Estimates from a network trained on simulations:

La2MgPd3Sn4 (space group P-4m2) by ML-r2SCAN meta-GGA → DFT+SOC formation energy -0.80 eV atom⁻¹
TeS2 (space group R-3m) by ML-r²SCAN+rVV10 → estimated E_gap with SO coupling 0.30 eV